# Neural-network predictions for real and hypothetical materials (not first-principles results)

1. YTi<sub>3</sub>N<sub>5</sub> (Pbcm): ML-DFT-r2SCAN α<sub>V</sub>/3 at 300 K 9.0 10⁻⁶/K